ML-r2SCAN meta-GGA gives neutral V<sub>Ti</sub> in titanium diselenide (space group I4<sub>1</sub>/a) (Ti-rich limit) an energy of formation with atoms fixed at their unrelaxed positions of 6.6 eV.